Machine-learning estimates, not calculations

Formula  Case  Theory  Remark  Transition level above valence band (-1/-2) [eV]
monoclinic HfO2  N_{i}–Fe_{Hf} pair  ML-predicted HSE06 hybrid DFT  shallow levels aren't counted  3.24